Approximate values from a learned model (not calculations).

MoNi5Ga4 in No. 123
functional: ML-r2SCAN
shear modulus: 67 GPa

β-AlGaO3/β-Al0.75Ga1.25O3 on β-Al0.5Ga1.5O3(−201)
functional: an ML model of a dielectric-dependent hybrid + spin-orbit coupling
remark: this method failed a lab check
hole barrier from the first layer into the second: -0.1 eV

LaYInSnAs2 in No. 119
functional: ML-r2SCAN+rVV10
energy of formation: -1.1 eV/atom

amorphous HfO2 covered by crystalline Ti3TaC4
functional: ML-r2SCAN
remark: a learned potential made the glass
unrelaxed work of separation: 1.6 J/m²